| crystal | theory | remark | low-frequency dielectric constant |
|---|---|---|---|
| glassy Ta–Ti–Nb–Hf–O (11.8 at.% Ta, 7.3 at.% Ti, 6.7 at.% Nb, 4.5 at.% Hf and 69.7 at.% O) | ML-r²SCAN | a learned potential made the glass | 21.3 |
| glassy InAsSe (atomic ratio In:As:Se = 8:50:42) | ML-r²SCAN | a learned potential made the glass | 14.8 |
| glassy Ge–Al–Ti–O (30.9 at.% Ge, 1.3 at.% Al, 1.3 at.% Ti and 66.4 at.% O) | ML-r²SCAN | a learned potential made the glass | 5.85 |
| glassy Ta–Hf–Ti–O (22.5 at.% Ta, 4.4 at.% Hf, 2.7 at.% Ti and 70.4 at.% O) | ML-r²SCAN | a learned potential made the glass | 19.2 |
| glassy Si–Nb–Zr–O (14.5 at.% Si, 10.4 at.% Nb, 6.6 at.% Zr and 68.4 at.% O) | ML-r²SCAN | a learned potential made the glass | 10.3 |
| amorphous As4Se96 | ML-r²SCAN | a learned potential made the glass | 8.3 |
| glassy Zr–La–Hf–O (16.6 at.% Zr, 12 at.% La, 6.7 at.% Hf and 64.7 at.% O) | ML-r²SCAN | a learned potential made the glass | 23.7 |
| glassy Ga–Ge–O (24.7 at.% Ga, 12.7 at.% Ge and 62.5 at.% O) | ML-r²SCAN | a learned potential made the glass | 10.1 |
| glassy Al–Y–Lu–O (27.6 at.% Al, 8.4 at.% Y, 4 at.% Lu and 60 at.% O) | ML-r²SCAN | a learned potential made the glass | 11.1 |
| glassy Hf–La–O–N (30.6 at.% Hf, 9.7 at.% La, 28.1 at.% O and 31.7 at.% N) | ML-r²SCAN | a learned potential made the glass | 25.2 |
| glassy Y–Zr–Si–O (26.4 at.% Y, 6 at.% Zr, 5.3 at.% Si and 62.3 at.% O) | ML-r²SCAN | a learned potential made the glass | 17.4 |
| glassy Ti–Li–B–O (23.2 at.% Ti, 13.4 at.% Li, 4.1 at.% B and 59.3 at.% O) | ML-r²SCAN | a learned potential made the glass | 20.4 |
| amorphous Ta54Ge40Ga6 oxide | ML-r²SCAN | a learned potential made the glass | 12.0 |
| glassy Sn–Hf–W–O (24.3 at.% Sn, 7.2 at.% Hf, 1.3 at.% W and 67.1 at.% O) | ML-r²SCAN | a learned potential made the glass | 15.4 |
| glassy Ta–Al–Zn–O (20.5 at.% Ta, 8.5 at.% Al, 3.6 at.% Zn and 67.5 at.% O) | ML-r²SCAN | a learned potential made the glass | 14.7 |
| glassy Si–B–Al–O (28.8 at.% Si, 3.4 at.% B, 2.1 at.% Al and 65.8 at.% O) | ML-r²SCAN | a learned potential made the glass | 3.84 |